Formula & Space group & Case & Functional & Result \\
\hline
AuAlS2 & I-42d & (110) surface & an ML model of the study of adsorption in HSE06+D4 (starting from r²SCAN's structures) & energy change on oxygen adsorption using the HSE06 hybrid functional with Grimme's D4 dispersion 1.3 eV \\
Hf$_2$Nb$_6$V$_9$W$_7$ & Cmmm & (021) surface & an ML model of the study of adsorption in HSE06 (starting from r²SCAN's structures) & E$_{ads}$(H) from HSE06 -1.2 eV \\
Pd5InSi & P4/mmm & (001) surface & ML-RPBE & adsorption energy of atomic chlorine at the GGA-RPBE level -0.8 eV \\
Rh$_3$SeZn$_4$ & I4/mmm & (100) surface & an ML model of the study of adsorption in HSE06 (starting from r²SCAN's structures) & adsorption energy E$_{ads}$ of CO calculated with the HSE06 hybrid functional -1.9 eV \\
ScTi$_2$C$_2$ & R$\bar{3}$m & (01$\bar{1}$5) surface & ML-RPBE & adsorption energy of atomic hydrogen at the GGA-RPBE level -1.2 eV \\
Mg2Zr8B3C3 & P21/c & (100) surface & an ML model of the study of adsorption in HSE06 (starting from r²SCAN's structures) & E$_{ads}$(H) from HSE06 -1.3 eV \\
Y$_4$GeSe$_3$ & I4/mmm & (001) surface & ML-RPBE & adsorption energy of atomic nitrogen at the GGA-RPBE level 0.0 eV \\
Ti$_{29}$N$_{30}$ & P3m1 & (10$\bar{1}$0) surface & ML-RPBE & E$_{ads}$ of CO (RPBE) -1.3 eV \\